Machine-learning estimates, not calculations

estimated DFT-HSE06 run on m-HfO₂, defect pair of interstitial Cu and substitutional W on the Hf site (Cuᵢ–W_Hf) (remark: shallow levels aren't counted) finished: (2-/3-) thermodynamic transition level above the valence band edge = 5.36 eV
estimated DFT-HSE06 run on cubic ZnS, defect pair of substitutional Sr on the Zn site and substitutional In on the Zn site (Sr_Zn–In_Zn) (remark: shallow levels aren't counted) finished: (+/0) thermodynamic transition level above the valence band edge = 3.22 eV
ML-estimated DFT-HSE06 run on bixbyite In₂O₃, defect pair of interstitial Mn and substitutional Si on the O site (Mnᵢ–Si_O) (remark: shallow levels aren't counted) finished: (+/0) thermodynamic transition level above the valence band edge = 2.37 eV
ML-DFT-HSE06 run on zinc-blende Si₀.₅Ge₀.₅, defect pair of interstitial C and substitutional Sn on the Ge site (Cᵢ–Sn_Ge), an ordered alloy (remark: shallow levels aren't counted) finished: (+/0) thermodynamic transition level above the valence band edge = 0.15 eV
ML-estimated DFT-HSE06 run on tetragonal rutile SnO₂, defect pair of substitutional Y on the Sn site and substitutional Al on the Sn site (Y_Sn–Al_Sn) (remark: shallow levels aren't counted) finished: (+/0) thermodynamic transition level above the valence band edge = 0.41 eV
ML-estimated DFT-HSE06 run on zinc-blende GaAs (space group F-43m), Ca on Ga's site next to interstitial Cr (remark: shallow levels aren't counted) finished: (0/-) thermodynamic transition level above the valence band edge = 1.35 eV
ML-DFT-HSE06 run on zircon (ZrSiO₄), defect pair of substitutional In on the Si site and substitutional Cd on the Si site (In_Si–Cd_Si) (remark: shallow levels aren't counted) finished: (-/2-) thermodynamic transition level above the valence band edge = 1.71 eV
ML-DFT-HSE06 run on Cu2O (space group Pn-3m), C on O's site next to interstitial H (remark: shallow levels aren't counted) finished: (+/0) thermodynamic transition level above the valence band edge = 0.12 eV
ML-estimated DFT-HSE06 run on diamond cubic Si (space group Fd-3m), interstitial Fe next to interstitial Mn (remark: shallow levels aren't counted) finished: (+/0) thermodynamic transition level above the valence band edge = 1.02 eV
surrogate DFT-HSE06 run on monoclinic ZrO₂, defect pair of substitutional Si on the Zr site and substitutional Al on the Zr site (Si_Zr–Al_Zr) (remark: shallow levels aren't counted) finished: (-/3-) thermodynamic transition level above the valence band edge = 5.05 eV
estimated DFT-HSE06 run on wurtzite GaN (space group P63mc), interstitial Ga next to interstitial N (remark: shallow levels aren't counted) finished: (3+/2+) thermodynamic transition level above the valence band edge = 0.34 eV
surrogate DFT-HSE06 run on wurtzite ZnO (space group P63mc), P on O's site next to a vacancy of Zn (remark: shallow levels aren't counted) finished: (-/2-) thermodynamic transition level above the valence band edge = 2.35 eV